ZnNa3B9O16 (Pna21, #33), (013) facet, from the bulk band edges / ML-r2SCAN / ionization potential: 7.2 eV
La0.5Bi0.5Sc0.5In0.5O3/CaSnO3 on Ba0.5Pb0.5TiO3(001) / an ML model of a dielectric-dependent hybrid + SOC (remark: this method failed a lab check) / hole barrier from the first layer into the second: 1.6 eV
amorphous Ga31Ti24Te31Se14 / ML-r²SCAN+rVV10 (remark: a learned potential made the glass) / formation energy: -0.4 eV/atom
AlAsP (P fraction 0.4375)/Zn0.5625Mg0.4375S0.25Se0.75 interface, strained to GaAs0.5P0.5 (001) / ML-HSE06 + SOC (remark: this method failed a lab check) / electron barrier from the first layer into the second: 0.2 eV